Estimates, from a fitted model

# ML-estimated band gap [eV]; ML-estimated bulk modulus B [gigapascals]
Ba3Si2B6S16, 3.60 40
Cs2CdS2 [Ibam], 3.51 21
La6SmSbMo6O25, 1.46 120
Cu0.6Ca1.4Cl2O, 2.25 46
KGd2AgSe4, 1.82 46
KBSe2, 2.76 15
Zn0.3Mg0.7WO4, 4.09 150
ZnSb2WO7, 3.28 63